These calculated values have been blurred a little, so none is exact

Compound, Symmetry, System, Functional, Remark, Diffusion barrier (in all three dimensions) [eV]
GaSb, F-43m, "mobile interstitial Zn in the 0 charge state, zinc-blende", approximate HSE06, "At the lowest form or the saddle a carrier is only weakly bound, and spreads over much of the supercell", 1.83